Estimates, from a fitted model

compound | ML-estimated electrical resistivity [microhm-centimetres]
AuEuGa = 90
Au2NaSn2 = 24.7
Hf3Sn2 = 146
Bi2Sr = 73
VB2C = 26.7
Co0.3Mn0.7Te1.77 = 290
Ag2Lu3 [P4/mbm, No. 127] = 61
Co2Te4Ni = 108
Na1.8W0.1Mo5.9Se6 = 120
Ni4P2V = 135
Ce4Se3Te4 = 315
CuGe2Y = 45.9
GdMn4P12 = 272
FeNa2 = 25.4
Co3Ge7 [Im-3m, No. 229] = 51
C30Hf4Ta15 = 87